Fr3InGa2Te6 (Cmme) by ML-r²SCAN+rVV10 => mean electron effective mass 0.45 m_e
Zr5BiAs2 (I4/mcm) by ML-HSE => estimated band gap 0.00 eV
P63/mmc PdTe(0001) on P63/mmc LaSeF(0001) by ML-r²SCAN+rVV10 with HSE06 band edges (remark: this method failed a lab check) => electron barrier 1.07 eV
Al<sub>2</sub>VZn (P4/mmm, no. 123), (111) surface plane by ML-r²SCAN+rVV10 => work function 4.60 eV
CdNi2S4 (Imma) by ML-HSE => estimated band gap 0.00 eV
Au<sub>2</sub>CdSe<sub>2</sub>SiTe<sub>2</sub> (Fmm2, no. 42) by ML-r²SCAN and r²SCAN+rVV10 => static dielectric constant 12.7
CsAlF4 (I4/mcm) by ML-r²SCAN => electronic permittivity 2.01
LaSc<sub>0.25</sub>Al<sub>0.75</sub>O<sub>3</sub>–YInO<sub>3</sub> heterointerface, (001) orientation, at the in-plane lattice constant of SrTiO<sub>3</sub> by an ML model of a dielectric-dependent hybrid + SOC (remark: this method failed a lab check) => hole barrier from the first layer into the second -0.19 eV